All values below are estimates from a machine-learned model of what the named method would give, not calculations or measurements. Some random noise has been added.

With exchange and correlation described by ML-HSE06, the total binding energy (neutral cluster relative to all its separate neutral parts, positive if bound) for the vacancy-centred SiCV cluster in germanium is 0.22 eV.
ML-HSE06 pair stabilization energy (energy saved by combining two neutral defects into a neutral complex) for the 1NN complex of the Mo-on-Ge substitution with the vanadium interstitial in Ge: about 2.74 eV.
We consider an interstitial Pt atom immediately neighbouring one Nb atom in an interstitial position in germanium (remark: all defects neutral), for which the ML-HSE06 defect-pair binding energy is 1.31 eV.
The ML-HSE06 interstitial detachment energy (cost of moving the added interstitial far from the cluster, all species neutral) for an interstitial Mn atom bound to a vacancy decorated with three Sn on adjacent substitutional sites in germanium is 2.2 eV.
The ML-HSE06 prediction for the interstitial trapping energy of interstitial Ti added to a vacancy whose nearest neighbours include one N in Ge (remark: all defects neutral) is 4.6 eV.
This section concerns Cu substituting for Si next to an interstitial Fe atom in silicon, whose neutral-pair binding energy (positive when the pair is more stable than its separate neutral parts) in ML-HSE06 is 1.8 eV.
